Surrogate-model predictions

Within ML-predicted HSE06, the complex formed by Ag at a substitutional site and Sn at a substitutional site in diamond cubic elemental silicon [Fd$\bar{3}$m, no. 227] (remark: shallow levels aren't counted) is found to have a (-/0) defect level above the top of the valence band of 0.77 eV.

Within ML-HSE06, the complex formed by a H interstitial defect and a Ni interstitial defect in alpha-beryllium monoxide (remark: shallow levels aren't counted) is found to have a (-/0) defect level above the top of the valence band of 6.19 eV.

Within ML-predicted r2SCAN, migration of the C interstitial in wurtzite zinc monoxide (q=0) is found to have a migration barrier of 1.47 eV.

The complex formed by substitutional S on the O site and substitutional Ti on the Al site in α-aluminium oxide [R$\bar{3}$c, no. 167] was studied in surrogate HSE06, where its pair binding energy (energy released on pairing) for (S$_{O}$–Ti$_{Al}$) (q = +5) formed from S$_{O}$ (q = +4) + Ti$_{Al}$ (q = +1) equals -1.22 eV.

The complex formed by substitutional Ga on the O site and substitutional Ta on the Si site in zircon-type hafnium(IV) silicate was studied in ML-estimated HSE06, where its pair binding energy (energy released on pairing) for neutral pair from neutral constituents equals 3.51 eV.

The complex formed by substitutional Ga on the Zr site and substitutional Sn on the Zr site in monoclinic zirconium oxide [P2$_1$/c, no. 14] was studied in ML-HSE06, where its pair binding energy (energy released on pairing) for (Ga$_{Zr}$–Sn$_{Zr}$) (q = +2) formed from Ga$_{Zr}$ (q = +1) + Sn$_{Zr}$ (q = +1) equals 0.29 eV.

F on O's site next to interstitial Li in monoclinic HfO2 [P21/c] was studied in ML-HSE06 (remark: shallow levels aren't counted), where its (0/2+) defect level above the top of the valence band equals 5.02 eV.

Within ML-predicted HSE06, the complex formed by substitutional F on the O site and substitutional S on the O site in HfZrO$_4$ (hafnium zirconate) [Pc, no. 7] (ordered alloy) is found to have a pair binding energy (energy released on pairing) for (F$_{O}$–S$_{O}$) (q = +7) formed from F$_{O}$ (q = +1) + S$_{O}$ (q = +6) of -0.68 eV.